Learned estimates of DFT results (not simulated directly).

Sc5MoPt6 (Cmmm) by ML-r²SCAN → ħω_p 4.66 eV
Gd2PdP2 (P3121) by ML-r²SCAN → ħω_p 0.93 eV
VTeS (R3m) by ML-r2SCAN+rVV10 → ħω_p 1.39 eV
V7ZnP2WAu (Immm) by ML-r²SCAN → ħω_p 2.19 eV
N2TiGa (Fm-3m) by ML-r2SCAN, from the Fermi surface → average plasma frequency 5.89 eV
Cd3TcO6 (Cm) by ML-r²SCAN → ħω_p 0.29 eV
Y6BiAs3Se2 (C2/m) by ML-r2SCAN+rVV10 → ħω_p 3.86 eV
CoNiRh2 (I-4m2) by ML-r2SCAN, from the Fermi surface → average plasma frequency 5.45 eV
Ga2Cu2Pd3Rh (P-4m2) by ML-r²SCAN → ħω_p 4.99 eV
Sc18AgBi6Rh2 (P-62m) by ML-r²SCAN → ħω_p 1.66 eV
CaZr3Ni4 (Pm) by ML-r2SCAN, from the Fermi surface → average plasma frequency 2.89 eV
CuMg6Al12 (R-3) by ML-r²SCAN → ħω_p 5.71 eV